Surrogate-model predictions (not first-principles results).

Calculations on amorphous Ge4P13Te11Se72 with ML-r2SCAN with HSE06's shift (remark: a learned potential made the glass; this method failed a lab check) yield a predicted optical band gap (Tauc) of 1.26 eV.

With ML-r2SCAN+U on a learned potential's paths, we obtain for migration of the Al interstitial in AlWO4 (space group C2/m, #12) (ion charge: 3, path: the easiest) a migration barrier of 0.51 eV.

Calculations on the rhombohedral BaGeF6(11-20)/cubic MgAl2O4(111) interface with ML-r2SCAN+rVV10 (remark: this method failed a lab check) yield a work of separation of 1.41 J/m2.

With ML-r2SCAN, we obtain for SiNI (space group Pca21, #29) an average electron effective mass of 0.75 m_e.

With ML-r2SCAN+rVV10, we obtain for Bi2SnSe4 (space group Pnma, #62) (at T = 300 K) a lattice thermal conductivity κl in the absence of isotopic disorder of 0.79 W m-1 K-1.

Calculations on the (100) surface of Nd2GaRhO6 (space group P21/c) with ML-r2SCAN yield a surface energy per unit area of 1.65 J/m2.

Calculations on Al and Sn on each other's sites in Al3Sn (space group P63/mmc) (charge: 0) with ML-r2SCAN yield an antisite pair formation energy (nearby sites) of 0.23 eV.

With ML-r2SCAN+rVV10, we obtain for the (001) facet of Li2HgSnTe4 (space group I-42m, #121) an IP of 4.98 eV.

Calculations on amorphous As18Sb11Te12Se59 with ML-HSE06 (remark: a learned potential made the glass) yield a predicted electronic gap not counting tail states of 1.73 eV.

Calculations on amorphous Si0.6La0.4O1.243N0.371 with ML-r2SCAN (remark: a learned potential made the glass) yield a static relative permittivity of 13.9.

Calculations on Th2TaIr5O2 (space group I4/mmm, #139) with ML-r2SCAN yield a bulk modulus of 220 GPa.

Calculations on SiO2(001) [P41212] grown on trigonal CaCd2As2(0001) with ML-r2SCAN+rVV10 with HSE06 band edges yield a ΔEv (SiO2 relative to CaCd2As2) of -4.02 eV.

With ML-r2SCAN+rVV10, we obtain for P-31m Ta2N(10-10) on P63/mmc Ru(0001) (remark: this method failed a lab check) a work of separation of 4.56 J/m2.

Calculations on GaAs/ZnS0.25Se0.4375Te0.3125 on GaAs(001) with ML-HSE06 + SOC (remark: this method failed a lab check) yield a ΔEc (ZnS0.25Se0.4375Te0.3125 relative to GaAs) of 0.20 eV.

With ML-r2SCAN with HSE06's shift, we obtain for amorphous W48Hf30Al22 oxide (remark: a learned potential made the glass; this method failed a lab check) a predicted optical band gap (Tauc) of 4.24 eV.

With ML-r2SCAN, we obtain for Sr4Nb3RhO12 (space group P3221) (remark: without LO-TO splitting) a highest-frequency Γ mode without LO–TO splitting of 820 cm-1.